Approximate values from a learned model for known or invented materials (not calculations)

[ML-r2SCAN+rVV10] NiGe(111)–CuPd(110) interface (remark: this method failed a lab check): ideal work of separation = 3.0 J/m2
[ML-r2SCAN+rVV10] LaScO3(001)–RuAl(110) interface (remark: this method failed a lab check): ideal work of separation = 1.7 J/m2
[ML-r2SCAN+rVV10] KTaO3(110)–CuAu(101) interface (remark: this method failed a lab check): ideal work of separation = 0.7 J/m2
[ML-r2SCAN+rVV10] MoSi2(001)–Ni(001) interface (remark: this method failed a lab check): ideal work of separation = 4.7 J/m2
[ML-r2SCAN+rVV10] O-ended PdCoO2(0001)–Zn(0001) interface (remark: this method failed a lab check): ideal work of separation = 2.4 J/m2
[ML-r2SCAN+rVV10] Ni2Si(100)–Ga(010) interface (remark: this method failed a lab check): ideal work of separation = 2.7 J/m2
[ML-r2SCAN+rVV10] CaCO3(10−14)–Mo(110) interface (remark: this method failed a lab check): ideal work of separation = 0.9 J/m2
[ML-r2SCAN+rVV10] Ni(111) on WSi2(101) (molybdenum disilicide structure) (remark: this method failed a lab check): ideal work of separation = 4.3 J/m2
[ML-r2SCAN+rVV10] Al-ended AlB2(0001)–Ag(001) interface (remark: this method failed a lab check): ideal work of separation = 2.2 J/m2
[ML-r2SCAN+rVV10] MoC(10−10)–TiAl(101) interface (remark: this method failed a lab check): ideal work of separation = 5.0 J/m2
[ML-r2SCAN+rVV10] RhSi(001)–Ir(001) interface (remark: this method failed a lab check): ideal work of separation = 4.6 J/m2
[ML-r2SCAN+rVV10] RuAl(110) on CaMoO4(001) (scheelite structure) (remark: this method failed a lab check): ideal work of separation = 1.0 J/m2
[ML-r2SCAN+rVV10] NbN(001)–Cu3Au(111) interface (remark: this method failed a lab check): ideal work of separation = 2.0 J/m2
[ML-r2SCAN+rVV10] Ba(110) on V-ended V3Si(111) (A15 structure) (remark: this method failed a lab check): ideal work of separation = 1.8 J/m2
[ML-r2SCAN+rVV10] Na2O(111)–Pt(001) interface (remark: this method failed a lab check): ideal work of separation = 0.9 J/m2
[ML-r2SCAN+rVV10] C-ended Ti3AlC(001)–TiN(001) interface (remark: this method failed a lab check): ideal work of separation = 2.2 J/m2
[ML-r2SCAN+rVV10] YAlO3(100)–Tl(0001) interface (remark: this method failed a lab check): ideal work of separation = 0.6 J/m2
[ML-r2SCAN+rVV10] Mo2B(101)–Hf(0001) interface (remark: this method failed a lab check): ideal work of separation = 4.9 J/m2
[ML-r2SCAN+rVV10] LaScO3(001)–Bi(0001) interface (remark: this method failed a lab check): ideal work of separation = 0.4 J/m2
[ML-r2SCAN+rVV10] Ru(0001) on PbWO4(101) (scheelite structure) (remark: this method failed a lab check): ideal work of separation = 0.9 J/m2
[ML-r2SCAN+rVV10] Ti(0001) on BN(0001) (layered boron nitride structure) (remark: this method failed a lab check): ideal work of separation = 1.2 J/m2
[ML-r2SCAN+rVV10] WSi2(101)–Ni(001) interface (remark: this method failed a lab check): ideal work of separation = 4.5 J/m2
[ML-r2SCAN+rVV10] B-ended Mo2B(001)–Ru(0001) interface (remark: this method failed a lab check): ideal work of separation = 5.2 J/m2
[ML-r2SCAN+rVV10] BaSO4(001)–Pd(111) interface (remark: this method failed a lab check): ideal work of separation = 0.6 J/m2